- GaP(110) [F-43m] covered by Ca4P2O(001) [I4/mmm]: ML-r2SCAN+rVV10 with HSE06 band edges barrier height for holes going from Ca4P2O to GaP 0.01 eV
- Si(110) [Fd-3m] covered by MoS2(0001) [P63/mmc]: ML-r2SCAN+rVV10 with HSE06 band edges barrier height for holes going from MoS2 to Si -0.03 eV
- AcOCl(001) [P4/nmm] covered by Ba2In2O5(100) [Ima2]: ML-r2SCAN+rVV10 with HSE06 band edges barrier height for holes going from Ba2In2O5 to AcOCl 2.00 eV
- I-42m Cu2HgSiTe4(001) on Fm-3m SrF2(111): ML-r2SCAN+rVV10 with HSE06 band edges barrier height for holes going from Cu2HgSiTe4 to SrF2 5.19 eV
- P21/c La2Si2O7(011) on P31c Si3N4(10-10): ML-r2SCAN+rVV10 with HSE06 band edges barrier height for holes going from La2Si2O7 to Si3N4 -1.40 eV
- GdTaO4(11-1) [P2/c] covered by GaAs(110) [F-43m]: ML-r2SCAN+rVV10 with HSE06 band edges (remark: 4f levels left out) barrier height for holes going from GaAs to GdTaO4 3.66 eV
- Pm-3m CsAu(110) on P-3m1 Li2CeN2(0001): ML-r2SCAN+rVV10 with HSE06 band edges barrier height for holes going from CsAu to Li2CeN2 -0.02 eV
- Fm-3m LiF(100) on Cm AlGa3N4(010) [wurtzite (11-20)]: ML-r2SCAN+rVV10 with HSE06 band edges barrier height for holes going from LiF to AlGa3N4 -4.50 eV
- Rb2TeCl6(111) [Fm-3m] covered by Li3Sb(110) [Fm-3m]: ML-r2SCAN+rVV10 with HSE06 band edges barrier height for holes going from Li3Sb to Rb2TeCl6 2.85 eV
- F-43m ZnSe(111)B on F-43m InP(110): ML-r2SCAN+rVV10 with HSE06 band edges barrier height for holes going from ZnSe to InP -0.38 eV
- BaTiO3(100) [P4mm] covered by Bi2Se3(0001) [R-3m]: ML-r2SCAN+rVV10 with HSE06 band edges barrier height for holes going from Bi2Se3 to BaTiO3 1.10 eV
- Y3Al5O12(110) [Ia-3d] covered by Sr2In2O5(100) [Ima2]: ML-r2SCAN+rVV10 with HSE06 band edges barrier height for holes going from Sr2In2O5 to Y3Al5O12 1.93 eV
- La2SiO5(10-1) [P21/c] covered by AuI(001) [P42/ncm]: ML-r2SCAN+rVV10 with HSE06 band edges barrier height for holes going from AuI to La2SiO5 1.71 eV
- BaO(100) [Fm-3m] covered by HfO2(010) [Pbca]: ML-r2SCAN+rVV10 with HSE06 band edges barrier height for holes going from HfO2 to BaO -1.01 eV
- ZnCr2O4(110) [Fd-3m] covered by SrMg2Bi2(10-11) [P-3m1], coincidence cell 2: ML-r2SCAN+rVV10 with HSE06 band edges barrier height for holes going from SrMg2Bi2 to ZnCr2O4 2.81 eV
- P63mc CdBr2(0001) [4H polytype] on R-3m RbHoSe2(0001), fit 2: ML-r2SCAN+rVV10 with HSE06 band edges (remark: 4f levels left out) barrier height for holes going from CdBr2 to RbHoSe2 -3.95 eV